Estimates, from a fitted model

For each compound: ML-estimated band gap [eV]; ML-estimated Debye temperature θ_D [K]
Sm0.2La0.8CrO3: 2.95 525
BaSi2Pb2O6F2: 4.34 296
Al0.98In0.02F3: 10.95 598
CuBr2O6: 2.82 239
Y0.42Al0.58N: 3.99 600
K5Ga3Se7: 2.76 184
BaSe4Ag6: 0.79 168
Yb0.3Eu0.7Ga2As2: 0.55 260
Ge0.93Sn0.07: 0.54 340
Cs5Cd2I4Br5: 4.00 101
K2SrSnS4: 3.19 221
Be2InCuTe4: 1.66 250
BaSiAg2Se2S2: 2.06 196
MgHg2Te3: 0.81 147
MnCd0.8Zn0.2Te2: 2.03 168
FeTl2O6Cl: 2.50 208